Surrogate-model predictions

At the estimated r2SCAN+rVV10 level, Pnnm Bi2O2S(110)/R-3 BaSnF6(11-20) shows an interfacial work of separation of 0.3 J/m².
At the estimated r2SCAN+rVV10 level, Pn-3m Cu2O(111)/Fm-3m Rb2Te(111) shows an interfacial work of separation of 1 J/m².
According to estimated r2SCAN+rVV10, Fm-3m Ag(111)/R-3c NaNO3(10-11) (remark: this method failed a lab check: work of separation) has an interfacial work of separation of 0.3 J/m².
At the estimated r2SCAN+rVV10 level, a Be(0001) coating on PtSi(011) (MnP structure) (remark: this method has passed no lab check, and failed one on pairs that react) shows an interfacial work of separation of 2.1 J/m².
According to estimated r2SCAN+rVV10, I4/mcm Co2B(101) on P63/mmc WSe2(0001) (remark: this method failed a lab check: work of separation) has an interfacial work of separation of 0.8 J/m².
According to estimated r2SCAN+rVV10, P4/nmm InBi(001)/F-43m NiMnSb(111) has an interfacial work of separation of 1.6 J/m².
At the estimated r2SCAN+rVV10 level, Pm-3m HfIr3(100)/Cmc2_1 Sr2Nb2O7(010) (remark: this method failed a lab check: work of separation) shows an interfacial work of separation of 1.7 J/m².
At the estimated r2SCAN+rVV10 level, I4/mmm Sr4As2O(001)/I4/mmm Ba2ZrO4(001) shows an interfacial work of separation of 0.7 J/m².
At the estimated r2SCAN+rVV10 level, Pm-3m VRh3(110)/Fd-3m C(110) (remark: this method failed a lab check: work of separation) shows an interfacial work of separation of 4.7 J/m².
At the estimated r2SCAN+rVV10 level, P6_3/mmc Ti2AlN(0001)/Fdd2 Y3Ge5(010) shows an interfacial work of separation of 3.1 J/m².
According to estimated r2SCAN+rVV10, P2_1/m In6S7(100)/Immm RbO(011) has an interfacial work of separation of 0.4 J/m².
At the estimated r2SCAN+rVV10 level, Im-3m Na(110)/Pm-3m TbMg(111) shows an interfacial work of separation of 0.9 J/m².